# Output of a DFT surrogate for real and hypothetical materials

Ag$_{2}$Au$_{4}$Zn (P2/c, No. 13) | ML-r2SCAN meta-GGA | plasma frequency 7.3 eV
NiSn2PtS2 (P213) | ML-r2SCAN+rVV10 | plasma frequency 0.9 eV
FeCrP (Pnma, No. 62) | ML-r2SCAN meta-GGA | plasma frequency 1.0 eV
Hf₂MgTiGePd₂ (No. 123) | ML-r2SCAN meta-GGA | plasma frequency 3.3 eV
Mg6Zn2Cr4Re9Os3 (P4mm) | ML-r2SCAN meta-GGA | plasma frequency 2.3 eV
Sr$_{2}$CuSb$_{3}$ (P-4m2, No. 115) | ML-r2SCAN meta-GGA | plasma frequency 4.6 eV
Y3Co2Sb3Pd5Au5 (P2/m) | ML-r2SCAN meta-GGA | plasma frequency 2.8 eV
Ca2Ag3AuAs4 (P-4m2) | ML-r2SCAN meta-GGA | plasma frequency 4.3 eV
Hf$_{2}$Rh$_{2}$Cu$_{2}$OsAl (P-4m2, No. 115) | ML-r2SCAN meta-GGA | plasma frequency 4.0 eV
Ba$_{3}$In$_{11}$ (Immm, No. 71) | ML-r2SCAN meta-GGA | plasma frequency 3.8 eV
Pd$_{2}$IrSn$_{4}$ (Amm2, No. 38) | ML-r2SCAN meta-GGA | plasma frequency 4.8 eV
Pd4Cu3As2 (P-3m1) | ML-r2SCAN meta-GGA | plasma frequency 5.0 eV